{"compound": "Sc2Ni4ZnSn3", "space_group": "P4/mbm", "method": "ML-DFT (r2SCAN)", "estimated E_g (with SOC) [eV]": 0.00}